Estimates, from a fitted model

# ML-estimated optical refractive index; ML-estimated total thermal conductivity [W/m·K]
Cs2ZnPr2S5, 2.23 0.78
Ba0.8Cs0.2O2, 1.75 1.27
Ba5CaO6 (C2/m), 1.95 1.32
Br3 Lu1, 1.87 1.48
Cs4Fe2NiBr12, 2.06 0.69
KAlSi2O6·H2O, 1.52 2.13
Cd1 F4 Li2, 1.43 2.39
Ca0.002Mg0.0046Mn0.018Fe0.975Ni0.0004CO3, 1.83 4.23